ML-hybrid DFT (HSE06) gives Hg₂SrTe₃ [P3̄m1] an estimated band gap of 0.22 eV.
ML-DFT (r2SCAN) predicts that a NbAu₂/Si(111) stack has an interface energy of 0.80 J/m².
ML-r²SCAN+rVV10 predicts that the (211) face of bismuth diselenide (BiSe₂) [I4/mcm] has a surface energy of 0.40 J/m2.
ML-DFT (r2SCAN) gives an YIr₂/InGaAs₂(001) stack an interface energy of 0.35 J/m².
ML-DFT (r2SCAN) predicts that a neutral vacancy on the gallium sublattice (V_Ga) in Ag₄Ga₃ [Cmcm] (Ga-rich conditions) has a defect formation energy of 0.32 eV.
ML-r²SCAN with hybrid band edges predicts that amorphous AlN on Ge (remark: a learned potential made the glass; this method failed a lab check) has an electron barrier of 1.60 eV.
ML-r²SCAN+rVV10 predicts that BL GeTe₂ (remark: this method failed a lab check) has a work of separation of 0.334 J/m².
ML-r²SCAN+rVV10 with HSE06 band edges predicts that a LaCd(110)/Si₂N₂O(110) stack (remark: this method failed a lab check) has an electron barrier of 3.30 eV.
ML-r²SCAN+rVV10 gives Na(100) on top of Rh(111) (remark: this method failed a lab check) a work of separation of 1.70 J/m².
ML-DFT (r2SCAN) predicts that CaLu₄BeSe₂O₆ [P1̄] has a shear modulus of 53 GPa.
ML-r²SCAN+rVV10 predicts that Mg2TeS [I-42d] (at 300 K) has an isotopically pure lattice thermal conductivity of 8.9 W/(m K).
ML-DFT (r2SCAN) predicts that Sc₄Mg₃Cu [Im3̄m] has a bulk modulus of 57 GPa.
ML-DFT (r2SCAN) predicts that Ti₅Fe₄Cu [P4/mmm] has a plasma frequency of 3.75 eV.
ML-DFT (r2SCAN) gives Al₄V₂O₁₁ [P321] a mean lattice thermal conductivity with one isotope of each element at 300 K by the Boltzmann equation in r2SCAN of 8.3 W/(m K).
ML-DFT (r2SCAN) gives KTiNbO₅ (011) [Pnma] an ionization energy of 5.78 eV.
ML-r²SCAN+rVV10 with HSE06 band edges predicts that a Hf₅Si₃(101̄0)/Rh₂S₃(100) stack (remark: this method failed a lab check) has an electron barrier of 0.43 eV.
ML-DFT (r2SCAN) predicts that TcCo2In8 [Cmmm] has a phonon-limited resistivity at 300 K of 47 μΩ cm.
ML-DFT (r2SCAN) predicts that amorphous Al56Ir44 oxide (remark: a learned potential made the glass) has a static dielectric constant of 11.1.
ML-r²SCANh predicts that GeS2 [Fdd2] has a static permittivity of 7.0.
ML-r²SCAN+rVV10 predicts that Fd-3m Si(100) on P4/nmm PrSF(001) (remark: this method failed a lab check) has a work of separation of 1.11 J/m².
ML-HSE06 + SOC gives the Ga₀.₃₁₂₅In₀.₆₈₇₅P/In₀.₁₈₇₅Ga₀.₈₁₂₅As₀.₈₇₅Sb₀.₁₂₅ heterojunction grown on AlAs₀.₈₁₂₅Sb₀.₁₈₇₅(001) (remark: this method failed a lab check) an electron barrier from the first layer into the second of -0.23 eV.
ML-r²SCAN+rVV10 with HSE06 band edges predicts that Nb(110) on LiNbO3(11−20) (lithium niobate structure) has an electron barrier of 0.76 eV.
ML-r²SCAN+U gives CaV7CuSe4O22 [P422] a mean electron mass of 9.7 m_e.
ML-DFT (r2SCAN) gives a stack with a mixed oxide of actinium (75%) and barium (25%) between amorphous SiO₂ and amorphous HfO₂ (remark: a learned potential made the glass; this method failed a lab check; the HfO2 is largely crystalline) a threshold shift of -0.826 V.
an ML model of the study of adsorption in HSE06+D4 (starting from r²SCAN's structures) gives the (001) face of dimolybdenum nitride (Mo₂N) [I4₁/amd] an adsorption energy of CO by HSE06+D4 of -1.82 eV.
ML-r²SCAN+rVV10 with HSE06 band edges gives Pt3Sn(111) on SiC(110) (zinc blende structure) an electron barrier of 0.87 eV.
ML-r²SCAN+rVV10 gives amorphous NbLaSe (atomic ratio Nb:La:Se = 64:29:7) (remark: a learned potential made the glass) a Young's modulus of 55 GPa.
ML-r²SCAN with HSE06 band edges predicts that a chlorine atom occupying an oxygen lattice site (Cl_O) in Cs₃IO₅ [Cmcm] (remark: further charges may be stable) has a transition level above valence band (+1/0) of 1.58 eV.
ML-hybrid DFT (HSE06) predicts that Ba₃In₂O₆ (101) [I4/mmm] (from the bulk band edges) has an ionization energy of 4.86 eV.
ML-DFT (r2SCAN) predicts that HfTa₄NbAl₆Rh₆ [C2/c] has an energy of formation of -0.74 eV/atom.
ML-r²SCAN+rVV10 with HSE06 band edges predicts that an yttrium antisite on the aluminum site (Y_Al) in Y₃AlSe₆ [Cmc2₁] (growth conditions most conducive to defect formation) (remark: further charges may be stable) has a formation energy with Fermi level in mid gap of 1.12 eV.
an ML model of a dielectric-dependent hybrid + SOC gives the CaSnO₃/BiSc₀.₇₅Al₀.₂₅O₃ heterojunction grown on PbHfO₃(001) (remark: this method failed a lab check) a hole barrier from the first layer into the second of -1.37 eV.